According to ML-r2SCAN, BaSrYZnAu in P1 has a states at the Fermi level of 0.81 per eV per atom. According to ML-r2SCAN, Ca₂Al₃Si in #6 has a states at the Fermi level of 0.361 per eV per atom. At the ML-r2SCAN level, Ni₃Pt₂Ga₈ in #65 shows a states at the Fermi level of 0.362 per eV per atom. At the ML-r2SCAN level, In₃Zn₁₂As in #123 shows a states at the Fermi level of 0.313 per eV per atom. At the ML-r²SCAN+rVV10 level, Dy2YGeSe5 in Cmc21 shows a states at the Fermi level of 0.078 per eV per atom. At the ML-r2SCAN level, Sc2OsZn3 in P63/mmc shows a states at the Fermi level of 0.624 per eV per atom. According to ML-r2SCAN, MnPt₄ in #10 has a states at the Fermi level of 0.93 per eV per atom. According to ML-r2SCAN, SrMg₂Zr₉ZnRu₃ in #129 has a states at the Fermi level of 0.647 per eV per atom. According to ML-r2SCAN, Zn₃Cd₁₆Ga₃AgSn in #15 has a states at the Fermi level of 0.310 per eV per atom. According to ML-r2SCAN, Zr3Au4Hf2 in C2/m has a states at the Fermi level of 0.653 per eV per atom. According to ML-r2SCAN, Ni4AlSb in C2/m has a states at the Fermi level of 0.547 per eV per atom. According to ML-r2SCAN, BaCu₂Co₃ in #191 has a states at the Fermi level of 0.502 per eV per atom.